## K3Cr(OH)6 (R-3c)
ML-r²SCAN results
static ε_r: 8

## CsNdS2 (R-3m)
ML-r2SCAN and r2SCAN+rVV10 results
static ε_r: 12

## vaterite-type BErO3 (C2/c)
ML-r2SCANh results
static ε_r: 11

## RaMgSb3F17 (P-1)
ML-r2SCAN and r2SCAN+rVV10 results
static ε_r: 7

## NiMoO4 (I41/a)
ML-PBE0 results
static ε_r: 13

## CaCoMgNaSe4 (Pc)
ML-r²SCAN results
static ε_r: 11

## Cl4Cs2NpO2 (P6_3)
ML-r2SCAN+rVV10 and HSE06 results
static ε_r: 5.4

## Ca3Cl2Co2O5 (P-4m2)
ML-r2SCAN+U and HSE06 results
static ε_r: 21

## HO3PRb (P2_1/c)
ML-r²SCAN results
static ε_r: 5.6

## GeS2Zn2 (Imm2)
ML-r2SCAN and r2SCAN+rVV10 results
static ε_r: 11

## Ca3CrN8Ta3 (R-3m)
ML-r²SCAN results
static ε_r: 92

## V2CrSb3As20P10 (P21/c)
ML-r2SCAN+U+rVV10 and HSE06 results
static ε_r: 14

## In2NbO12PbTaZr (Cc)
ML-r2SCANh results
static ε_r: 38

## BrErO3Ti (C2/m)
ML-r²SCAN results
static ε_r: 21

## O4TaV2 (Fd-3m)
ML-r2SCAN+U, with HSE06's ε∞ results
static ε_r: 11

## Cd2Mg2Se3Te (C2)
ML-r2SCAN and r2SCAN+rVV10 results
static ε_r: 8

## Cs4CdZn3F12 (R-3m)
ML-r²SCAN results
static ε_r: 8

## Al2Se4Sn (Cccm)
ML-r2SCAN+rVV10 and HSE06 results
static ε_r: 40

## Na3O8Sc3V (I4_1/a)
ML-r2SCAN+U and PBEsol+U results
static ε_r: 22

## K4O5S (P2_1/m)
ML-r²SCAN results
static ε_r: 6.5

## FeO2 (P2_1/c)
ML-r2SCAN and r2SCAN+rVV10 results
static ε_r: 28

## Al2FeSSe3 (P1)
ML-r2SCAN and HSE06 results
static ε_r: 8

## AgAu2I8Na (P2_1/c)
ML-r2SCAN+D4 results
static ε_r: 11

## BaCu2O2 (I4_1/amd)
ML-PBE0 results
static ε_r: 14

## F6KRb2Sc (Fm-3m)
ML-r²SCAN results
static ε_r: 8

## PbMoO4 (I41/amd)
ML-r²SCAN results
static ε_r: 26

## Ac2FeGaO6 (R32)
ML-r2SCAN and HSE06 results
static ε_r: 33

## CaO3Se2Sr10Te6 (C2)
ML-r2SCAN and r2SCAN+rVV10 results
static ε_r: 12

## NdS12Sc4Y3 (Fmm2)
ML-r²SCAN results
static ε_r: 19

## Al3F18PdPt2 (C2)
ML-r2SCAN+U and HSE06 results
static ε_r: 5.4

## Sr3Bi2O6 (I4/mmm)
ML-r²SCAN results
static ε_r: 58

## LiW6CCl18 (P1)
ML-r2SCAN+U+rVV10 and HSE06 results
static ε_r: 5.9